A fitted model's guesses for materials that may not exist (not calculations).

[ML-r2SCAN] Co5Te4 [I4/m] (remark: without LO-TO splitting): highest optical phonon frequency at Γ = 230 cm-1
[ML-r2SCAN+rVV10 with HSE06 band edges] P63/mmc ScAl3C3(0001) on P42/mnm NiF2(101): valence-band edge of the film above that of the substrate = 4.13 eV
[an ML model of a dielectric-dependent hybrid+SOC] Ba0.5Pb0.5Hf0.75Ti0.25O3/LaScO3 heterojunction, (001) orientation, at the in-plane lattice constant of K0.5Ag0.5SbO3 (remark: this method failed a lab check): conduction-band edge of the second layer above that of the first layer = 1.96 eV
[ML-r2SCAN+rVV10] LaClBrF [R3m]: conduction-band effective mass = 18.4 m_0
[ML-r2SCAN with hybrid band edges] amorphous Si0.5Y0.5O1.5N0.17 on Ge (remark: a learned potential made the glass; this method failed a lab check): CBO (insulator relative to the semiconductor) = 3.17 eV
[ML-HSE06] Sc2Tl2Po3S3 [P-1]: estimated VBM–CBM gap = 0.72 eV
[ML-HSE06+SOC] In0.25Ga0.75As0.3125P0.6875/GaAs heterojunction, (001) orientation, at the in-plane lattice constant of GaAs (remark: this method failed a lab check): valence-band edge of the first layer above that of the second layer = -0.26 eV
[ML-r2SCAN+rVV10] Rh3SF7 [P3m1]: hole eff. mass = 7.6 m_0
[ML-r2SCAN+rVV10 with HSE06 band edges] Cu(111)/monolayer PbI2 junction (remark: this method failed a lab check): φ_Bn = -0.14 eV
[ML-r2SCAN+rVV10 with HSE06 band edges] rhombohedral Sr2NI(10-14) on cubic ScNiSb(100): valence-band edge of the film above that of the substrate = -1.65 eV
[ML-r2SCAN+D3] Si62Sb28Se10 glass (remark: a learned potential made the glass): estimated energy gap excluding band tails = 1.36 eV
[ML-PBEsol] Lu4Mn4Nb5Ga6BN6 [P3m1]: shear modulus G = 103 GPa
[ML-r2SCAN+rVV10] C8H4KNO2 (potassium phthalimide) [P21/c]: K_0 = 17.5 GPa
[ML-r2SCAN] CuSc2O4 [P212121]: hole eff. mass = 12.1 m_0
[ML-r2SCAN+rVV10] monolayer ZrNCl on AuIn2(111): ideal work of separation (unrelaxed) = 0.29 J m⁻²
[ML-r2SCAN+rVV10] Sn2SeS3 [Cm]: K_0 = 35.6 GPa